A fitted model's guesses for possibly hypothetical materials:

ML-r2SCAN gives Mg2Tl3Ge (P6_3/mmc) an ε_2 at 1.5 eV excluding the intraband (Drude) term of 39.3.
ML-r2SCAN predicts that La5Ga2 (Ibam) has an ε_2 at 1.5 eV excluding the intraband (Drude) term of 34.6.
ML-r2SCAN gives Sc2Mg5GaB2 (P4/mbm) an ε_2 at 1.5 eV excluding the intraband (Drude) term of 25.8.
ML-r2SCAN predicts that Sr2SnGe (P21/m) has an ε_2 at 1.5 eV excluding the intraband (Drude) term of 6.4.
ML-r2SCAN gives PrCr2 (Fd-3m) an ε_2 at 1.5 eV excluding the intraband (Drude) term of 27.8.
ML-r2SCAN gives Mg8GaBi2 (C2/m) an ε_2 at 1.5 eV excluding the intraband (Drude) term of 37.5.
ML-r2SCAN predicts that SrLa2Si6 (C2/m) has an ε_2 at 1.5 eV excluding the intraband (Drude) term of 22.6.
ML-r2SCAN predicts that ordered V3In0.5Ga0.5 (Pm-3) has an ε_2 at 1.5 eV excluding the intraband (Drude) term of 27.5.
ML-r2SCAN gives Ta2RuNi (P4/mmm) an ε_2 at 1.5 eV excluding the intraband (Drude) term of 29.5.
ML-r2SCAN gives Ag2HfIn (Fm-3m) an ε_2 at 1.5 eV excluding the intraband (Drude) term of 19.8.
ML-r2SCAN gives MoIr2Ge3 (Pmc21) an ε_2 at 1.5 eV excluding the intraband (Drude) term of 18.7.
ML-r2SCAN gives ZrAl2Si2 (C2/m) an ε_2 at 1.5 eV excluding the intraband (Drude) term of 30.4.